Surrogate-model predictions

- P6/mmm YCu5(0001) on P63mc CdSe(0001)B: surrogate r2SCAN+rVV10 (remark: this method failed a lab check: work of separation) ideal work of separation 2 J/m2
- Pm-3n V3Sb(100) on Pm-3n Mo3Si(111): surrogate r2SCAN+rVV10 ideal work of separation 4.5 J/m2
- tetragonal Ba2ZrO4(110) with a PbFCl-type LaSF(101) overlayer: surrogate r2SCAN+rVV10 ideal work of separation 1.1 J/m2
- orthorhombic CsPbBr3(010) with a hexagonal Sc5Ge3(10-10) overlayer: surrogate r2SCAN+rVV10 (remark: this method failed a lab check: work of separation) ideal work of separation 1.4 J/m2
- γ′-Cu3Al(001) with an orthorhombic ScGe(001) overlayer: surrogate r2SCAN+rVV10 ideal work of separation 2.3 J/m2
- Pm-3m FeNi3(111) on Fm-3m Al(111): surrogate r2SCAN+rVV10 ideal work of separation 3.8 J/m2
- tetragonal Cu2WS4(001) with an orthorhombic FeP2(101) overlayer: surrogate r2SCAN+rVV10 ideal work of separation 0.7 J/m2
- cubic Li2AgSb(110) with a chalcopyrite AgAlTe2(101) overlayer: surrogate r2SCAN+rVV10 ideal work of separation 0.6 J/m2
- Ir(001) coating on Pt-terminated delafossite-type PtCoO2(0001): surrogate r2SCAN+rVV10 (remark: this method has passed no lab check, and failed one on pairs that react) ideal work of separation 5.9 J/m2
- tetragonal Ta2Ni(101) with a hexagonal Zr5Si3(10-11) overlayer: surrogate r2SCAN+rVV10 ideal work of separation 4.3 J/m2
- Im-3m V(100) on I-42m Cu2ZnGeS4(110): surrogate r2SCAN+rVV10 (remark: this method failed a lab check: work of separation) ideal work of separation 3 J/m2
- Pm-3m ZrRh3(111) on P21/c MoO2(10-1): surrogate r2SCAN+rVV10 ideal work of separation 2.9 J/m2